Estimates from a network trained on simulations for possibly hypothetical materials.

In2PrCl5 (Pnma), interstitial Cl
functional: ML-r²SCAN+rVV10 with HSE06 band edges
remark: further charges may be stable; 4f levels left out
transition level above valence band (0/-1): 0.86 eV

MoNb2O8 (Cmcm)
functional: ML-HSE06 hybrid DFT
estimated band gap: 2.52 eV

calcium magnesium orthosilicate (Pnma)
functional: ML-r²SCAN+rVV10
hole mass: 3.6 m_e

double-layer NiCl2O8
functional: ML-r²SCAN+rVV10
remark: this method failed a lab check
work of separation: 0.186 J/m²

largely disordered Re3Ca/amorphous SiO2 gate stack
functional: ML-r2SCAN meta-GGA
remark: a learned potential made the glass
unrelaxed work of separation: 3.26 J/m²

interface of Ge0.875Si0.125 with Ge0.125Si0.875 (substrate: Ge(001))
functional: ML-HSE06 + SOC
remark: this method failed a lab check
hole barrier from the first layer into the second: 0.37 eV

TiH2 on O-terminated diamond(001)
functional: ML-r²SCAN with HSE06 band edges
remark: this method failed a lab check
electron barrier: 3.32 eV

NbB contact to Cd2SeTe(001)
functional: ML-r2SCAN meta-GGA
interface energy: 1.47 J/m²

strontium fluoroberyllate (C2/c)
functional: ML-r2SCAN meta-GGA
electron effective mass: 0.59 m_e

TlBiSnS3 (P21/m), (110) surface
functional: ML-r²SCAN+rVV10
surface energy: 0.33 J/m2

GaPbSbO4 (P42/m)
functional: ML-r2SCAN meta-GGA
estimated band gap: 2.38 eV

(0001) SnCu6 surface (R-3m)
functional: ML-r2SCAN meta-GGA
surface energy: 1.19 J/m2